Estimates, from a fitted model

# ML-estimated enthalpy of formation [eV/atom]; ML-estimated Young modulus [gigapascals]
Pt2N6, 0.63 117
Rb3Fe2Cl9, -1.65 22.8
Al2FeO8Te2, -2.09 87
Li3FeCl6, -1.68 31.9
Ba2Sb2Se3O2, -1.65 48.8
SrCrS4, -1.13 46.0
K2NiGe3Se8, -0.63 28.8
Sr7Ru4WO18, -2.38 141
EuFO, -3.81 147
NbAl0.1Cu1.9, -0.06 180
InAs3, -0.09 57
Mo0.4Au2.6, 0.13 86
I6O11Ru2Sr10, -2.50 65
TbTl6Pt6, -0.35 105
Mn0.64Ni0.36Pt, -0.40 223
BeP4O11, -2.48 73